Surrogate-model predictions

C40 TaGe$_{2}$(10$\bar{1}$0) deposited on tetragonal CoPt(001) / ML-estimated r²SCAN+rVV10 / work of separation 4.3 J/m²
tetragonal K$_{2}$PdCl$_{4}$(111) deposited on tetragonal CaHI(001) / ML-estimated r²SCAN+rVV10 / work of separation 0.2 J/m²
cubic CoSi(100) deposited on rhombohedral Sb(0001) / ML-estimated r²SCAN+rVV10 / work of separation 1.2 J/m²
tetragonal Y$_{2}$BiO$_{2}$(001) deposited on antiperovskite Na$_{3}$OCl(100) / ML-estimated r²SCAN+rVV10 (remark: this method failed a lab check: work of separation) / work of separation 1.3 J/m²